# A fitted model's guesses for real and hypothetical materials (not first-principles results)

Calculations on Rb2PdN2O4I2 (Cmce) with ML-r2SCAN yield an electron effective mass of 1.92 electron masses.
Calculations on Fm-3m Ag(100) on Fm-3m PbSe(110) with ML-r2SCAN+rVV10 (remark: this method failed a lab check) yield a work of separation of 0.98 J/m².
Calculations on amorphous Zr21.7Si8.6P2.6O67.1 with ML-r2SCAN (remark: a learned potential made the glass) yield a static dielectric constant of 14.5.
Calculations on Ba2Sc2Se5 (barium scandium selenide) (Ima2) with ML-r2SCAN+rVV10 (remark: without LO-TO splitting) yield a highest zone-center phonon of 323 cm⁻¹.
Calculations on the InAlAs2(110)/BePd interface with ML-r2SCAN with HSE06 band edges (remark: this method failed a lab check) yield an electron barrier of 0.52 eV.
With ML-r2SCAN+rVV10, we obtain for the (10-14) surface plane of SrCaSe2 (strontium calcium selenide) (P6_3/mmc) an ionization energy of 4.65 eV.
With ML-r2SCAN+rVV10, we obtain for C15H13IN2O (P2_1) an electron effective mass of 6.3 electron masses.
Calculations on Pm-3m YZn(100) on P4/nmm LaCuOSe(101) with ML-r2SCAN+rVV10 (remark: this method failed a lab check) yield a work of separation of 1.76 J/m².
Calculations on a Mo_V center in CrVO4 (chromium vanadium oxide) (Cmcm) with ML-HSE06 (remark: further charges may be stable) yield a transition level above valence band (+1/0) of 2.85 eV.
With ML-r2SCAN, we obtain for Cu3MgS8 (R-3) a phonon-limited resistivity at 300 K of 38.6 μΩ cm.
With ML-r2SCAN+rVV10, we obtain for Fd-3m LaPt2(111) on P6_3/mmc Ru(0001) (remark: this method failed a lab check) a work of separation of 3.56 J/m².
Calculations on Mg3Zr2HgSe8 (magnesium zirconium mercury selenide) (I222) with ML-r2SCAN+rVV10 yield an estimated band gap of 0.94 eV.
With ML-HSE06, we obtain for the (-111) surface of Y(SeO3)F (P-1) (from the bulk band edges) an ionization energy of 7.87 eV.
Calculations on amorphous La16.4Si13.7Sr9O60.9 with ML-HSE06 (remark: a learned potential made the glass) yield an estimated gap with tail states of 5.31 eV.
With ML-r2SCAN+rVV10, we obtain for the (130) surface of Rb2ZrS3 (Cmcm) a surface energy of 0.39 J/m².
With ML-r2SCAN+rVV10 with HSE06 band edges, we obtain for Fe(110)/fluorite-type BaF2(110) an electron barrier of 2.97 eV.
With ML-r2SCAN+rVV10 with HSE06 band edges, we obtain for a F_Se center in RbAgSe4 (rubidium silver selenide) (P2_12_12_1) (remark: further charges may be stable) a transition level above valence band (+1/0) of 0.46 eV.
Calculations on the single-layer MoSSe (S side down)/MoSi2(110) interface with ML-r2SCAN+rVV10 with HSE06 band edges (remark: this method failed a lab check) yield an electron barrier of 0.38 eV.
With ML-r2SCAN with HSE06 band edges, we obtain for the Ge(111)/Be5Au interface (remark: this method failed a lab check) an electron barrier of 0.69 eV.
With ML-r2SCAN with HSE06 band edges, we obtain for the O-terminated diamond(001)/GdSi2 interface (remark: this method failed a lab check; 4f levels left out) an electron barrier of 3.08 eV.
Calculations on Ti4GeSi7 (I212121) with ML-PBEsol yield a bulk modulus of 149 GPa.
Calculations on Pm-3m MgAu(100) deposited on P-3m1 SnS2(0001) with ML-r2SCAN+rVV10 with HSE06 band edges (remark: this method failed a lab check) yield an electron barrier of 0.44 eV.
With ML-r2SCAN with HSE06 band edges, we obtain for Al on Mg's site in MgZnO2 (Pmc21) (in the growth that favours it most) (remark: further charges may be stable) a formation energy with Fermi level in mid gap of -1.11 eV.
Calculations on Ru2Zn9Ti6Ca3O28 (C2) (T/K = 300) with ML-r2SCAN yield an isotopically pure lattice thermal conductivity of 3.4 W/(m K).